Learned estimates of DFT results for materials that may not exist (not simulated directly):

ML-r2SCAN+rVV10 gives a film of iridium(111) on lanthanum indate (010) (orthorhombic perovskite structure) (remark: this method failed a lab check) a work of separation (WoS) of 2.1 J/m².
ML-r²SCAN gives the (103) surface of GaNi5La12 in Immm, No. 71 a surface energy σ of 0.8 J/m².
ML-r²SCAN predicts that Rh3Co3Cr2 in P3m1, No. 156 has a bulk modulus K of 181 GPa.
ML-r²SCAN gives the (151) surface of Fe6V5Nb in Cmmm, No. 65 a work function Φ of 4.2 eV.